1. film of Cmcm Y3Ge4(001) on R3m germanium telluride (11-20): ML-r2SCAN+rVV10 with HSE06 band edges (remark: this method failed a lab check) Φ_Bp 0.2 eV
2. PV4 in I4/m: ML-r²SCAN mean atomic volume 13 Å³/atom
3. SrSbO2Cl in Cmcm: ML-r²SCAN r2SCAN-calculated gap in the absence of spin-orbit effects 3.5 eV
4. Cu4Y5La in P4/mmm: ML-r²SCAN energy of cohesion 4.2 eV/atom
5. Ca5NiSc6 in Immm: ML-r²SCAN minimum reflectance of the dip 42 %
6. Be2NI in P63/mmc: ML-r2SCAN + SOC SOC-induced valence-band spin splitting 0.0 meV
7. Rb3B6O10I in Pnma: ML-r2SCAN + SOC r²SCAN energy gap with spin-orbit interaction 4.9 eV
8. ZnRh2O4 in Fd-3m: ML-r²SCAN highest LO phonon frequency at Γ 632 1/cm